Surrogate-model predictions for materials that may not exist

## Zn2SnO4(001) [spinel (100)] deposited on IrP3(100)
ML-r2SCAN+rVV10 results
remark: this method failed a lab check
work of separation: 1.5 J/m²

## SnF4(001) deposited on BiF3(100)
ML-r2SCAN+rVV10 results
remark: this method failed a lab check
work of separation: 0.3 J/m²

## Fm-3m ZrN(100) on P63/m Sr3GaN3(0001)
ML-r2SCAN+rVV10 results
remark: this method failed a lab check
work of separation: 1.6 J/m²

## ScAl3(100) deposited on PtO2(010)
ML-r2SCAN+rVV10 results
remark: this method failed a lab check
work of separation: 5.6 J/m²

## NaRhO2(0001) deposited on monoclinic ZrO2(110)
ML-r2SCAN+rVV10 results
remark: this method failed a lab check
work of separation: 1.2 J/m²

## Cr3C(010) deposited on SrZn2N2(0001) [P-3m1]
ML-r2SCAN+rVV10 results
remark: this method failed a lab check
work of separation: 3.5 J/m²

## CeO2(110) deposited on Mg2Si(110)
ML-r2SCAN+rVV10 results
remark: this method failed a lab check
work of separation: 2.0 J/m²

## Na(110) deposited on HfSiO4(100)
ML-r2SCAN+rVV10 results
remark: this method failed a lab check
work of separation: 0.8 J/m²

## trigonal GeO2(10-11) deposited on cubic Sr(110)
ML-r2SCAN+rVV10 results
remark: this method failed a lab check
work of separation: 3.3 J/m²

## Ti5Si4(001) deposited on CuS(0001)
ML-r2SCAN+rVV10 results
remark: this method failed a lab check
work of separation: 3.4 J/m²

## CuBS2(110) deposited on Al5C3N(0001)
ML-r2SCAN+rVV10 results
remark: this method failed a lab check
work of separation: 0.4 J/m²

## rhombohedral BaTiO3(11-20) deposited on triclinic HfZrO4(101) [baddeleyite (-101)]
ML-r2SCAN+rVV10 results
remark: this method failed a lab check
work of separation: 1.9 J/m²

## TiAl(101) deposited on Dy2O2Te(103)
ML-r2SCAN+rVV10 results
remark: this method failed a lab check
work of separation: 1.5 J/m²

## MgPSe3(0001) deposited on TiN(100)
ML-r2SCAN+rVV10 results
remark: this method failed a lab check
work of separation: 0.7 J/m²

## P63/mmc GaS(0001) on P63mc ZnO(0001)A
ML-r2SCAN+rVV10 results
remark: this method failed a lab check
work of separation: 0.7 J/m²

## AlN(10-10) deposited on Zn3Mo2O9(10-2)
ML-r2SCAN+rVV10 results
remark: this method failed a lab check
work of separation: 1.7 J/m²

## Fm-3m ThGe(100) on P-43n Ag3PO4(100)
ML-r2SCAN+rVV10 results
remark: this method failed a lab check
work of separation: 2.4 J/m²

## Cd2GeAs4(100) deposited on Sr3GeO(010)
ML-r2SCAN+rVV10 results
remark: this method failed a lab check
work of separation: 1.2 J/m²

## Fd-3m YIr2(111) on P-6m2 TaN(11-20)
ML-r2SCAN+rVV10 results
remark: this method failed a lab check
work of separation: 4.1 J/m²

## Au(110) deposited on Cu3Al(100)
ML-r2SCAN+rVV10 results
remark: this method failed a lab check
work of separation: 2.8 J/m²

## Fm-3m Cu(110) on Pm-3m SrZrO3(110)
ML-r2SCAN+rVV10 results
remark: this method failed a lab check
work of separation: 1.4 J/m²

## Cu2CdSnTe4(001) deposited on OsAl2(001), fit 2
ML-r2SCAN+rVV10 results
remark: this method failed a lab check
work of separation: 1.5 J/m²

## Pnma NiSi(011) on Pca21 HfO2(100), fit 2
ML-r2SCAN+rVV10 results
remark: this method failed a lab check
work of separation: 1.4 J/m²

## Pn-3m Ag2O(100) on P-4m2 Ga2AsP(100) [zincblende (110)]
ML-r2SCAN+rVV10 results
remark: this method failed a lab check
work of separation: 1.8 J/m²

## Cc Cu2GeS3(010) on Fd-3m C(100)
ML-r2SCAN+rVV10 results
remark: this method failed a lab check
work of separation: 2.6 J/m²

## CoB(001) deposited on hexagonal BN(0001)
ML-r2SCAN+rVV10 results
remark: this method failed a lab check
work of separation: 0.5 J/m²

## PtAl(100) deposited on TiTc(100)
ML-r2SCAN+rVV10 results
remark: this method failed a lab check
work of separation: 4.2 J/m²

## Rb2HgO2(001) deposited on Y2SiO5(11-1)
ML-r2SCAN+rVV10 results
remark: this method failed a lab check
work of separation: 0.8 J/m²

## CaAgP(0001) deposited on La2Hf2O7(110)
ML-r2SCAN+rVV10 results
remark: this method failed a lab check
work of separation: 0.9 J/m²

## ZnSe(110) deposited on CoF2(100)
ML-r2SCAN+rVV10 results
remark: this method failed a lab check
work of separation: 0.5 J/m²

## Sn(110) deposited on ScNi2(110)
ML-r2SCAN+rVV10 results
remark: this method failed a lab check
work of separation: 3.1 J/m²

## P4/nmm BaHI(001) on P21/m TiS3(001)
ML-r2SCAN+rVV10 results
remark: this method failed a lab check
work of separation: 0.2 J/m²